Surrogate-model predictions for known or invented materials:

According to an ML model of a dielectric-dependent hybrid + spin-orbit coupling, β-Al₀.₅Ga₁.₅O₃/β-Al₁.₅In₀.₅O₃ (substrate: β-AlIn₀.₂₅Ga₀.₇₅O₃(001)) (remark: this method failed a lab check) has a conduction band discontinuity ΔE_c (positive if higher in β-Al₁.₅In₀.₅O₃) of 0.4 eV.

According to ML-r²SCAN, Cu and La on each other's sites in CuLaO3 [Pbam] (charge: 0) has an antisite pair formation energy (nearby sites) of 4.7 eV.